Machine-learning estimates, not calculations

ML-HSE06 predicts that the B_Si–Na_Si center in beta-Si3N4 (remark: shallow levels aren't counted) has a transition level above valence band (-3/-4) of 3.63 eV.
ML-predicted HSE06 gives the Zn_Si–O_i center in zinc-blende Si0.5Ge0.5 (ordered alloy structure) (remark: shallow levels aren't counted) a transition level above valence band (0/-1) of 0.21 eV.
ML-HSE06 predicts that the Sn_Ti–Ti_O center in tetragonal SrTiO3 (remark: shallow levels aren't counted) has a transition level above valence band (+1/0) of 2.88 eV.
ML-predicted HSE06 gives the Ag_Ga–Al_Ga center in zinc-blende GaP (remark: shallow levels aren't counted) a transition level above valence band (-1/-2) of 0.85 eV.
estimated HSE06 gives the Al_Si–Ga_Si center in diamond cubic Si in #227 (remark: shallow levels aren't counted) a transition level above valence band (-1/-2) of 0.85 eV.
surrogate HSE06 gives the Cu_i–Na_i center in 2H-WSe2 in #194 (remark: shallow levels aren't counted) a transition level above valence band (+1/0) of 1.32 eV.
surrogate HSE06 gives the Ga_Al–Sn_Al center in 2H-AlN (remark: shallow levels aren't counted) a transition level above valence band (+1/-1) of 4.49 eV.
estimated HSE06 predicts that P on Al's site next to Ti on Al's site in theta-Al2O3 in C2/m (remark: shallow levels aren't counted) has a transition level above valence band (+2/0) of 4.21 eV.
ML-HSE06 predicts that the C_Si–Cu_Si center in zircon-type HfSiO4 (remark: shallow levels aren't counted) has a transition level above valence band (0/-1) of 1.6 eV.
estimated HSE06 gives the Sc_In–Fe_i center in bixbyite In2O3 (remark: shallow levels aren't counted) a transition level above valence band (+3/+2) of 0.86 eV.
surrogate HSE06 gives the Be_C–Ge_Si center in 4H-SiC in #186 (remark: shallow levels aren't counted) a transition level above valence band (-1/-2) of 1.66 eV.
surrogate HSE06 gives Si on Y's site next to Ta on Y's site in cubic Y2O3 in Ia-3 (remark: shallow levels aren't counted) a transition level above valence band (+4/+3) of 0.02 eV.
estimated HSE06 predicts that the Li_i–O_i center in α-quartz SiO2 (remark: shallow levels aren't counted) has a transition level above valence band (0/-1) of 3.18 eV.
ML-predicted HSE06 predicts that the Ag_In–Fe_Ga center in CuAu-I ordered In0.5Ga0.5As in #115 (ordered alloy structure) (remark: shallow levels aren't counted) has a transition level above valence band (-1/-2) of 0.54 eV.
ML-estimated HSE06 gives the F_O–Cu_i center in monoclinic HfO2 in #14 (remark: shallow levels aren't counted) a transition level above valence band (+3/+2) of 2.07 eV.
surrogate HSE06 predicts that the P_Sn–Sc_Sn center in tetragonal SnO (remark: shallow levels aren't counted) has a transition level above valence band (+2/0) of 0.13 eV.